Surrogate-model predictions

ML-r2SCAN+rVV10 run on Cmcm YSi(010)/F-43m ZnS(111)B (remark: this method failed a lab check: work of separation) finished: work of separation = 1.5 J/m²
ML-r2SCAN+rVV10 run on I4/mcm Nb5Ge3(211)/Pm-3m TbHg(100) finished: work of separation = 3.1 J/m²